LiSr2Al7 (P-4m2), (114) surface | ML-r2SCAN | workfunction 3.7 eV
interface of Cd0.375Mg0.625S0.0625Te0.9375 with CdTe0.25S0.75, pseudomorphic on CdTe(001) | ML-HSE06 + spin-orbit coupling (remark: this method failed a lab check) | electron barrier from the first layer into the second layer -1.1 eV
Pr2Co15Al2 (R-3m), (10-14)-oriented surface | ML-r2SCAN | H2O adsorption energy (r2SCAN) -0.8 eV
Mg2ZnIn2Hg2F12 (P-1) | ML-r²SCAN+rVV10 | effective mass (holes) 2.0 mₑ
yttrium metaborate (C2/c), (010)-oriented surface, from the bulk band edges | ML-r2SCAN | ionisation energy 7.7 eV
K3In4Sr4 (C2/m), (11-3)-oriented surface | ML-r²SCAN+rVV10 | workfunction 2.6 eV
CaMnHfO4 (Pmc21) | ML-r²SCANh | predicted E_gap 3.4 eV
RbSnTe2 (R-3m), (10-14)-oriented surface | ML-r²SCAN+rVV10 | surface energy γ 0.3 J m-2
KLiSi2O5 (P21), (101)-oriented surface | ML-r²SCAN+rVV10 | surface energy γ 0.9 J m-2
PtSnN (P-1) | ML-HSE06 | E_f -0.1 eV/atom
interface of Ga0.875In0.125As with In0.1875Al0.0625Ga0.75As, pseudomorphic on GaAs(110) | ML-HSE06 + spin-orbit coupling (remark: this method failed a lab check) | electron barrier from the first layer into the second layer 0.0 eV
Pa-3 palladium diantimonide (111) on P42/nmc hafnium oxide (100) | ML-r²SCAN+rVV10 (remark: this method failed a lab check) | ideal work of separation (W_sep) 1.1 J m-2
P63mc MoN(10-10) on I-42d CuGaS2(110) | ML-r²SCAN+rVV10 with HSE06 band edges (remark: this method failed a lab check) | n-type Schottky barrier 0.9 eV
SnSb2O7 (Pnna) | ML-r²SCAN+rVV10 | directionally averaged lattice thermal conductivity κ_l at 300 K for a monoisotopic composition (Peierls–Boltzmann equation, r2SCAN) 15 W m⁻¹ K⁻¹
SrLaPt2 (P21/m), (10-1)-oriented surface | ML-r2SCAN | surface energy γ 0.7 J m-2
Sr2Bi2O5 (P21/m), point defect Fe_Sr | ML-r²SCAN with HSE06 band edges (remark: further charges may be stable) | trap level E_t − E_v (0/−1) 3.2 eV